# Surrogate-model predictions for real and hypothetical materials (not calculations)

ML-r2SCAN+rVV10 run on V(110) on PbWO4(101) (scheelite structure) (remark: this method failed a lab check) finished: work of adhesion W_ad (at most 2γ_metal) = 1.51 J/m²
ML-r2SCAN+rVV10 run on CuAu(101) bonded to V-terminated SrVO₃(001) (remark: this method failed a lab check) finished: work of adhesion W_ad (at most 2γ_metal) = 1.13 J/m²